Crystal  Symmetry  Functional  Predicted E_gap [eV]
B12H12Br4CuN2  P-1  ML-HSE  3.16
AsHS2  Pna2_1  ML-HSE  3.27